Machine-learning estimates for known or invented materials.

Zr4Co4Pd8Br3Cl21 (space group P-1) was studied in ML-DFT-r2SCAN, where its energetic preference for ferromagnetism over the lowest-lying alternative ordering equals -10 meV per magnetic atom.
W5Al22 (space group Fdd2, no. 43) was studied in ML-DFT-r2SCAN, where its elastic stiffness C12 equals 78 GPa.